Estimates from a network trained on simulations for possibly hypothetical materials.

When a film of MoIr on ZnTe(001) is calculated with ML-r²SCAN with HSE06 band edges (remark: this method failed a lab check), the electron barrier is 1.52 eV.